Machine-learning estimates, not calculations

compound  functional  interfacial work of separation [J m⁻²]
CdS (100) (F-43m)/BaTiO3 (11-20) (R3m) interface  estimated r²SCAN+rVV10  0.73
ZrTe (10-10) (P-6m2)/CaAg (111) (Cmcm) interface  estimated r²SCAN+rVV10  1.12
PdCu3 (111) (Pm-3m)/Cu3Al (100) (Pmmn) interface  estimated r²SCAN+rVV10  3.74
Ni2In3 (01-11) (P-3m1)/ScSi (010) (Cmcm) interface  estimated r²SCAN+rVV10  1.8